Surrogate-model predictions

Task: estimate the surrogate HSE06 result for the Ta_{Si}–Ge_{Si} center in beta-Si3N4 [P6_3/m] (remark: shallow levels aren't counted).
Answer: (−3/−2) triple acceptor level above the valence band 5.54 eV

Q: What does surrogate HSE06 give for La on B's site next to P on N's site in BN [F-43m] (remark: shallow levels aren't counted)?
A: The (+2/+4) transition level above the valence band is 0.16 eV.

Task: estimate the ML-predicted HSE06 result for Cu on Si's site next to Ge on Si's site in 4H-SiC [P63mc] (remark: shallow levels aren't counted).
Answer: (−2/−1) double acceptor level below the conduction band 1.68 eV

Q: What does ML-r2SCAN give for W migration by the interstitial mechanism in ZrO2 [P42/nmc] (tetragonal, charge +6)?
A: The migration barrier is 3.07 eV.